# Estimates from a network trained on simulations for known or invented materials

At the ML-r²SCAN+rVV10 with HSE06 band edges level, an I4/mmm strontium orthotitanate (001)/P-3m1 neodymium oxide (0001) junction (remark: 4f levels left out) shows a barrier height for holes going from Sr2TiO4 to Nd2O3 of 0.08 eV.
At the ML-r²SCAN level, the Cu host with Cr solute at T = 750 K shows a ΔG_seg (bulk → GB) of -0.30 eV.
According to ML-r²SCAN+rVV10, a-Zr15.3Lu10.7Hf5.9Ta2.8O65.3 (remark: a learned potential made the glass) has a density of 7.57 g/cm3.
At the ML-DD-RSH-CAM with spin-orbit coupling level, Rb2Mg5P4 (Cmcm, #63) shows a predicted band gap of 2.63 eV.